Estimates, from a fitted model

# ML-estimated bandgap [electron volts]; ML-estimated Debye temperature [K]; ML-estimated ε_∞
CaZrO0.1S2.9: 2.15, 354, 7.4
Ca3Cu2O4F2: 1.65, 458, 4.94
CsV2Br3Se13: 1.15, 147, 7.0
Mg2TeSe: 3.47, 224, 4.67
CsCrO2: 2.55, 291, 3.79
Tb(RbTe)3: 2.24, 127, 4.44
K2Ga3Cu0.55Ag0.45Se6: 1.77, 203, 5.3
Cs2SnBr3.55Cl2.45: 3.54, 119, 3.01
OsCuGa2S4: 1.69, 301, 7.9
K2SrV2O7: 3.24, 316, 3.10
FeTlS3: 1.06, 197, 7.9
Cu2MnSnSe0.12S3.88: 1.61, 275, 7.6
Li3YbPb2O7: 2.72, 345, 4.36
Os0.96Ru0.04AsS (P2_1/c, monoclinic): 1.23, 433, 15.2
Zn0.81Mn0.19Ga2Se4: 2.41, 252, 6.5
BaLu2PdO5: 2.44, 354, 4.85
Rb6TeO5: 3.04, 179, 2.80
La4Nb2O11 (P-1, triclinic): 3.89, 392, 4.38
CaCuHS (P4/nmm, tetragonal): 2.42, 380, 6.4
Sr3IrRu2O9 (P63/mmc): 0.36, 362, 7.8
Er2Se2.1S0.9: 2.24, 238, 6.6
Na7Hg6Ge4SbS20: 2.68, 189, 5.1
CsAl0.7W1.3O6: 4.22, 287, 3.16
As0.04P0.96: 0.51, 306, 9.9